# Estimates from a network trained on simulations for known or invented materials (not simulated directly)

Crystal; Space group; Case; Functional; Remark; Result
Fm-3m Ag(110) on Pa-3 MgTe2(100); -; -; ML-r2SCAN+rVV10; this method failed a lab check; work of separation per unit area 0.96 J/m²
orthorhombic magnesium tetraboride (MgB4); No. 62; -; ML-r2SCAN; -; ion-clamped dielectric constant (r²SCAN) 10.9
orthorhombic BiAlO3; No. 33; Cl-on-O substitution, in the growth environment that most promotes this defect; ML-r2SCAN with HSE06 band edges; further charges may be stable; defect formation energy at mid-gap 2.84 eV
orthorhombic PrZr3TlF18; No. 58; evaluated at temperature T = 300 K; ML-r2SCAN; -; κ_lat without phonon-isotope scattering 1.21 W m-1 K-1
monoclinic Mg2Pd5Au5; No. 12; -; ML-r2SCAN; -; ωp 5.34 eV
monoclinic Sr3Cu3Zn; No. 12; (110) facet; ML-r2SCAN; -; workfunction 2.40 eV
monoclinic ScHfTaO6; No. 14; -; ML-HSE06; without LO-TO splitting; top zone-centre optical mode 845 cm^-1
P63/mmc Ti(0001) on P63/mmc AgAlO2(10-10); -; -; ML-r2SCAN+rVV10 with HSE06 band edges; this method failed a lab check; Schottky barrier Φn 0.75 eV
CaTa2O6; C2/c; -; ML-r2SCAN; -; direction-averaged coefficient of linear thermal expansion (CLTE) at 300 K 6.2 ppm/K
cubic Y3AsTe3; No. 214; (100) facet; ML-r2SCAN+rVV10; -; IP 4.85 eV
Se-Ge-S glass (19 at.% Ge and 12 at.% S, balance Se); -; -; ML-r2SCAN+rVV10; a learned potential made the glass; Young's modulus (Y) 12.2 GPa
monoclinic BaLuHO2; No. 4; -; ML-r2SCAN; -; ion-clamped dielectric constant (r²SCAN) 4.06